- double perovskite AgAsBr6Cs2: ML-r²SCAN+rVV10 average electron effective mass 0.244 m_0